Machine-learning estimates, not calculations

formula  space group  system  method  remark  result
HfO2  Pca21  Au migration by the interstitial mechanism, polar orthorhombic, charge +1  ML-predicted r2SCAN  -  migration barrier 1.28 eV
baddeleyite (zirconium oxide)  -  As(O)-Ga(Zr) complex  ML-HSE06  -  pair binding energy (positive = bound) for neutral pair from neutral constituents 3.3 eV
3C-SiC  F-43m  F on Si's site next to S on Si's site  surrogate HSE06  -  pair binding energy (positive = bound) for neutral pair from neutral constituents 2.27 eV
h-BN  P63/mmc  Cu on B's site next to S on N's site  ML-predicted HSE06  -  pair binding energy (positive = bound) for Cu(B)[-] + S(N)[+] -> (Cu(B)-S(N))[0] 2.34 eV
alpha-aluminium oxide  R-3c  Li(Al)-Sn(Al) complex  ML-predicted HSE06  -  pair binding energy (positive = bound) for Li(Al)[2-] + Sn(Al)[-] -> (Li(Al)-Sn(Al))[3-] -0.57 eV
beta-trisilicon tetranitride  -  Ge(Si)-Mn(i) complex  ML-estimated HSE06  shallow levels aren't counted  charge-state transition level (2+/3+) referenced to the VBM 0.13 eV
diamond cubic Si  Fd-3m  interstitial Ni next to interstitial Ni  ML-HSE06  -  pair binding energy (positive = bound) for neutral pair from neutral constituents 0.12 eV
aluminium nitride  -  B(Al)-Cl(i) complex  surrogate HSE06  -  pair binding energy (positive = bound) for Fermi energy at mid-gap 1.33 eV